Machine-learning estimates, not calculations

C interstitial in charge state -2 in Ga2O3 (β-phase) was studied in ML-estimated r2SCAN, where its rate-limiting migration barrier equals 1.53 eV.